# Surrogate-model predictions (not simulated directly)

ML-r2SCAN+rVV10 run on Cs4La2AgHBr12 (P21) finished: effective mass of electrons = 7 m₀
ML-HSE run on SnRb₂As₂Se₆ (P3̄, no. 147), N substitutional on Se (remark: further charges may be stable) finished: trap level Et − Ev (0/−1) = 0.8 eV